Estimates for ideal, clean interfaces

{"compound": "VIr3(111) (Pm-3m)/ScRh3(110) (Pm-3m)", "method": "ML-r2SCAN+rVV10", "interfacial work of separation [J/m^2]": 4.5}